Within ML-r²SCAN, Sr$_{2}$Ca [#194] is found to have a colour CIELAB (L*) of 87.
Tm$_{14}$Tl$_{7}$InCo$_{14}$Pd$_{4}$ [#123] was studied in ML-r²SCAN, where its universal anisotropy index equals 0.21.
Ca2TlBiO6 [P21/c] was studied in ML-r²SCAN, where its density equals 7.1 g/cm³.
ScHf5N3 [C2/m] was studied in ML-r²SCAN, where its rms Fermi velocity equals 3.8 ×10⁵ m/s.
La4Te2SeS [P2/m] was studied in ML-r2SCAN+rVV10, where its mean sound speed equals 2.6 km/s.
BaTaAs [P-4] was studied in ML-r2SCAN+rVV10, where its Young's modulus equals 48 GPa.
Cu$_{15}$Si$_{4}$(110)/Pd$_{2}$B(010) was studied in ML-r2SCAN+rVV10, where its contact potential equals -0.1 eV.
Y$_{2}$TiN [#71] was studied in ML-r²SCAN, where its net magnetic moment equals 0.00 μB per atom.
Within ML-HSE, PbCuF6 [P42/mcm] is found to have a predicted least direct gap of 2.7 eV.
Within ML-r2SCAN+rVV10, SmRb3P2S8 [#4] is found to have a cohesive energy of 4.0 eV/atom.
Within ML-r2SCAN+rVV10, ordered HgSe$_{0.2}$S$_{0.8}$ [#156] is found to have a unscreened plasma energy of free electrons of 1.3 eV.
Within ML-r2SCAN+rVV10 shifted to the HSE06 gap, Cs6Al3Cu3Te2Se7 [C2/c] is found to have a predicted onset above band gap of 0.26 eV.